Estimates, from a fitted model

# ML-estimated volume per atom V₀ [Å³/atom]; ML-estimated thermal expansion coefficient [ppm/°C]; ML-estimated highest zone-centre phonon frequency [wavenumbers]; ML-estimated thermal conductivity [W/(m K)]; ML-estimated enthalpy of formation from the elements [eV per atom]
Li2PNi is 12.6 19 481 33 -0.70
Nd-In-Fe compound NdIn₄Fe₂ is 20 15 226 9 -0.25
K₅BaC₃SO₆ is 19.2 27 1473 1.2 -1.79
YbC4ClO5 is 17.1 10 1982 3.3 -1.47
Cd₆P₄H₁₄O₂₃ is 10.2 14 2839 1.7 -1.64
LiPSe₂ is 21 24 435 2.0 -0.63
PrFeAsS is 20 14 322 2.7 -1.33
CaTm2CuO5 is 12.4 9 707 2.6 -3.13
AuAsSe is 23 15 264 1.6 -0.07
tetragonal Gd₂InSi₂ (gadolinium indium silicide) (P4/mbm, #127) is 22 13 337 13 -0.73
SrRb2AgS0.85Se0.15O3F is 19.5 25 872 0.79 -2.12
Zr₂SH₆WCl₃O is 16.7 17 2164 2.1 -1.11
Ba7Tl3N2 is 35 19 249 0.80 -0.57
Ge₅H₇AsO₅N₂ is 12.6 17 2315 1.9 -0.78
BaIn3 is 31 19 139 13 -0.43
BaYCuSe3 is 26 15 201 1.2 -1.80